compound	space group	method	remark	result
Fe(110) on InTaO4(−111) (wolframite structure)	-	ML-r²SCAN+rVV10	this method failed a lab check	contact angle 110 degrees
O5RuSrTi	C2/c	ML-r²SCAN with spin–orbit coupling	-	r2SCAN gap with the coupling 0.50 eV
glassy silicon lanthanum oxynitride (La/(Si+La) = 0.09, N/(N+O) = 0.25)	-	ML-r²SCAN+rVV10	a learned potential made the glass	mean coordination of the cations 4.21
KO6Rh3	P6_3/m	ML-r2SCAN	-	cohesive energy with spin-orbit coupling 4.46 eV/atom
CrF26MnSr6Zr2	P-3m1	ML-r²SCAN shifted to the HSE06 gap	-	onset of direct absorption at 1 per μm 6.41 eV
LiZr2Bi3	C2/m	ML-r2SCAN	-	reflectance (550 nm) 43.5 %
MgIrSn2	Cmcm	ML-r2SCAN	-	longitudinal sound speed 4.15 km/s
Br4NaTl	I-4	ML-r²SCAN+rVV10	-	electron density of states mass 0.57 m_e
Zn5Ga7	C2/m	ML-r2SCAN	-	interband ε2 (1.25 eV) 69
Y3Mo2Si3	P63/mcm	ML-r2SCAN	-	cohesive energy 5.35 eV/atom
EuF6Fe	P-1	ML-r²SCAN+U	-	mean phonon frequency 259 cm-1
Al2BaO14P4	P-1	ML-r2SCAN	-	vibrational free energy (100 K) 98.3 meV/atom